Estimated by a model fitted to DFT

## cubic CdF2(110) covered by orthorhombic Sr2SnS4(100)
ML-predicted r²SCAN+rVV10 results
work of separation: 0.87 J m⁻²

## cubic BaSnO3(110) covered by hexagonal Nb4AlC3(0001)
ML-predicted r²SCAN+rVV10 results
remark: this method failed a lab check: work of separation
work of separation: 3.19 J m⁻²

## rhombohedral RbHoSe2(10-11) covered by SnSe(010) [Cmcm]
ML-predicted r²SCAN+rVV10 results
work of separation: 0.34 J m⁻²

## orthorhombic PdS2(001) covered by tetragonal HfO2(001)
ML-predicted r²SCAN+rVV10 results
work of separation: 0.33 J m⁻²

## α-GaGeTe(0001) covered by tetragonal AgYTe2(101)
ML-predicted r²SCAN+rVV10 results
work of separation: 0.23 J m⁻²

## P63/mmc Pt2B(0001) on R-3m Ba3P2O8(0001)
ML-predicted r²SCAN+rVV10 results
remark: this method failed a lab check: work of separation
work of separation: 0.56 J m⁻²

## orthorhombic Pt2Ge3(100) covered by fcc Al(110)
ML-predicted r²SCAN+rVV10 results
work of separation: 2.83 J m⁻²

## tetragonal CdSnP2(110) covered by delafossite PtCoO2(0001)
ML-predicted r²SCAN+rVV10 results
remark: this method failed a lab check: work of separation
work of separation: 3.71 J m⁻²